{"formula": "Zn₄SeSO₂", "sg": "P2₁/c, No. 14", "xc": "ML-r²SCAN", "strongest infrared line's intensity [km/mol]": 616}
{"formula": "ScVRh₆", "sg": "P4/mmm, No. 123", "xc": "ML-r²SCAN", "Curie Weiss temperature [K]": 79}
{"formula": "AgSnFe(PO₄)F", "sg": "Pnma, No. 62", "xc": "ML-r2SCAN+U shifted to the HSE06 gap", "birefringence at 589 nm": 0.059}
{"formula": "AlHfTaO6", "sg": "P42nm", "xc": "ML-r2SCAN+U shifted to the HSE06 gap", "onset of direct absorption at 1 per μm [eV]": 5.23}
{"formula": "Ca2I3Br", "sg": "P-3m1", "xc": "ML-r²SCAN", "electron mass (along c) [m_e]": 1.87}
{"formula": "Ba2Pd15Sn2", "sg": "R-3m", "xc": "ML-r²SCAN", "interband ε2 (2 eV)": 19.1}
{"formula": "MnCu3Au4", "sg": "Pmma", "xc": "ML-r²SCAN", "unscreened plasma energy of free electrons [eV]": 6.25}
{"formula": "GdCoO₃", "sg": "Imma, No. 74", "xc": "ML-r²SCAN", "cohesive energy [eV/atom]": 5.98}